Estimates, from a fitted model

Table. ML-estimated formation energy [eV per atom].
CdI3Cl: -0.57
Ni2P5: -0.35
Ho2SiF2: -2.8
HBrO3: -0.25
Br0.4891Rh0.1809S2: -0.17
Co2TiIn: -0.35
Sc2Pt2O7: -2.2
HfAl1.45Zn1.55: -0.44
Y0.27Yb0.73Al3: -0.38
Ba3N2: -0.67
RbTbCdBr6: -1.8
Ba2Pd3Se2: -1.3
Ca2Be4Cd3Ge7: -0.20
CuAsO5.225Se0.275H4: -1.1
Mn(SO3)2: -1.6
NaTbF4: -4.0
InPt: -0.55
LiIO2F2: -1.5
HfAl0.27Zn2.73: -0.32
CsBBr4: -1.2
Tm3Bi4O13: -2.2
EuBr2: -2.4
TmTa2Bi6BrO15: -2.1
TbSc2 (No. 194): -0.12
Sr3N2: -0.70
RbCu13: 0.04
K2O5: -0.8
AlOV: -1.7
Mo0.63Pt2.37 (No. 71): -0.21
Ag3GeF7: -1.8
RbNaSe: -1.3
Cs3In2Re3O15: -1.9